- orthorhombic ScH$_{2}$PO$_{3}$ in Pna2$_{1}$: ML-r2SCAN shifted to the HSE06 gap ν$_{d}$ 47.3
- triclinic MgGaF$_{5}$ (magnesium gallium fluoride) in P$\bar{1}$: ML-r2SCAN shifted to the HSE06 gap ν$_{d}$ 108
- rhombohedral manganese(II) phosphate in R$\bar{3}$m: ML-r2SCAN+rVV10 shifted to the HSE06 gap ν$_{d}$ 57.5
- monoclinic ordered RbTe$_{0.5}$Se$_{1.5}$ in P2$_{1}$/c: ML-r2SCAN+rVV10 shifted to the HSE06 gap ν$_{d}$ 6.8
- rhombohedral K$_{2}$TlSbBr$_{6}$ in R3: ML-r2SCAN shifted to the HSE06 gap + spin-orbit coupling ν$_{d}$ 7.0
- tetragonal NaTlN$_{2}$O$_{4}$ in I4$_{1}$/a: ML-r2SCAN shifted to the HSE06 gap ν$_{d}$ 19.3
- monoclinic O$_{18}$H$_{16}$Ge in C2/c: ML-r2SCAN+rVV10 shifted to the HSE06 gap ν$_{d}$ 73
- K3BrCl2 in Fdd2: ML-r2SCAN shifted to the HSE06 gap ν$_{d}$ 45.0
- monoclinic K$_{3}$H$_{2}$Br$_{3}$ in C2/m: ML-r2SCAN+rVV10 shifted to the HSE06 gap ν$_{d}$ 38.4
- monoclinic Tl$_{2}$SrF$_{8}$ (thallium strontium fluoride) in C2/m: ML-r2SCAN shifted to the HSE06 gap ν$_{d}$ 38.9
- tetragonal Cu$_{2}$SiO$_{4}$ in P4$_{2}$/mcm: ML-r2SCAN+U shifted to the HSE06 gap ν$_{d}$ 21.1
- UO2Cl in Cmcm: ML-r2SCAN+rVV10 shifted to the HSE06 gap ν$_{d}$ 22.6
- trigonal ordered K$_{1.5}$Na$_{0.5}$CrO$_{4}$ in P$\bar{3}$m1: ML-r2SCAN shifted to the HSE06 gap ν$_{d}$ 19.9
- tetragonal Sr$_{3}$Al$_{2}$O$_{5}$Cl$_{2}$ in I4/mmm: ML-r2SCAN+U+rVV10 shifted to the HSE06 gap ν$_{d}$ 53.5
- monoclinic Cs$_{2}$Ta$_{3}$GaCl$_{8}$O$_{5}$ in P2$_{1}$: ML-r2SCAN+rVV10 shifted to the HSE06 gap ν$_{d}$ 18.9
- hexagonal K$_{4}$Hf$_{2}$AlB$_{3}$O$_{12}$ in P6$_{3}$/mcm: ML-r2SCAN shifted to the HSE06 gap ν$_{d}$ 58.8
- monoclinic MnVP$_{2}$O$_{7}$ in C2: ML-r2SCAN+U shifted to the HSE06 gap ν$_{d}$ 54.8
- trigonal ordered Rb$_{1.5}$Na$_{0.5}$MoO$_{4}$ in P$\bar{3}$m1: ML-r2SCAN with independent particles and HSE06's gap ν$_{d}$ 35.9
- tetragonal Zr$_{3}$TeO$_{8}$ in I$\bar{4}$2m: ML-r2SCAN shifted to the HSE06 gap ν$_{d}$ 24.3
- triclinic Li$_{7}$W$_{5}$O$_{16}$ (lithium tungsten oxide) in P1: ML-r2SCAN+U shifted to the HSE06 gap ν$_{d}$ 11.3
- monoclinic C$_{5}$H$_{4}$MgN$_{2}$O$_{5}$ in P2$_{1}$: ML-r2SCAN+rVV10 shifted to the HSE06 gap ν$_{d}$ 29.4
- triclinic Sc$_{3}$Mo$_{4}$O$_{16}$F in P$\bar{1}$: ML-r2SCAN shifted to the HSE06 gap ν$_{d}$ 26.5
- monoclinic SrNdGaO$_{4}$ (strontium neodymium gallium oxide) in P2$_{1}$/c: ML-r2SCAN shifted to the HSE06 gap ν$_{d}$ 43.4
- monoclinic Ge$_{13}$H$_{15}$BrF$_{4}$N$_{2}$ in Cc: ML-r2SCAN+rVV10 shifted to the HSE06 gap ν$_{d}$ 10.6